Estimated by a model fitted to DFT

With ML-estimated HSE06, we obtain for substitutional Be on the Si sublattice next to O at a Si site in zinc-blende SiGe (an ordered alloy) (remark: shallow levels aren't counted) a -1/-2 transition level relative to the CBM (downward) of 0.2 eV.

With ML-HSE06, we obtain for the V_N defect directly beside the I-on-N substitution in alpha-GaN a binding energy (positive if they attract) (Fermi level at mid-gap) of -0.08 eV.

With ML-estimated HSE06, we obtain for substitutional S on the Si sublattice next to interstitial Li in diamond cubic Si in Fd-3m (remark: shallow levels aren't counted) a transition level below conduction band (+2/+1) of 1.08 eV.

With surrogate r2SCAN, we obtain for the Ni_Si–V_Si complex in the +2 charge state in 3C-SiC a migration energy of 5.57 eV.

With ML-estimated HSE06, we obtain for the Mg_In-O_i complex in bixbyite In2O3 in Ia-3 a neutral complex dissociation energy of 1.4 eV.

Calculations on an empty P lattice site in the first coordination shell of the Ni_i defect in zinc-blende GaP with surrogate HSE06 yield a fixed-charge binding energy for v_P(+1) + Ni_i(+1) → v_P–Ni_i(+2) of 0.6 eV.

Calculations on the Si_Hf-O_i complex in Hf0.5Zr0.5O2 in hafnia's polar orthorhombic form, with Hf and Zr in alternate (001) planes with ML-predicted HSE06 yield a binding energy for E_F pinned at the conduction band's bottom of -0.31 eV.

With estimated HSE06, we obtain for interstitial N next to interstitial Na in bulk 2H-MoS2 (remark: shallow levels aren't counted) a ε(+2/+1) referenced to the valence band edge of 0.17 eV.

Calculations on a complex of Sr substituting for Si and an O atom at an interstitial site in quartz (SiO2) in P3221 with ML-estimated HSE06 yield a pair binding energy at total charge +1 of 2.72 eV.

With estimated HSE06, we obtain for substitutional Re on the Al sublattice paired with Zr in place of one La atom in rhombohedral LaAlO3 in R-3c a binding energy associated with Re_Al(+4) + Zr_La(+1) → Re_Al–Zr_La(+5) of -0.19 eV.

With surrogate HSE06, we obtain for a nearest-neighbor pair of C replacing an O atom and Ag substituting for Zr in monoclinic ZrO2 in P21/c (remark: shallow levels aren't counted) a transition level above valence band (+3/+1) of 2.46 eV.

Calculations on migration of interstitial Ru in Y3Al5O12 in Ia-3d (garnet, charge +3) with estimated r2SCAN yield a migration barrier of 1.31 eV.